These calculated values have been blurred a little, so none is exact

Task: estimate the approximate HSE06 result for substitutional W on the Hf site in the first coordination shell of the C_O substitutional defect in monoclinic HfO2 (remark: C_O–W_Hf can rearrange into a lower defect).
Answer: binding energy (positive if they attract) (C_O(-2) + W_Hf(+1) → C_O–W_Hf(-1)) 1.94 eV